Surrogate-model predictions

| Crystal | System | Theory | Binding energy for all-neutral constituents [eV] |
|---|---|---|---|
| wurtzite GaN | As on the N sublattice as a nearest neighbour of F on the N sublattice | ML-HSE06 | 0.84 |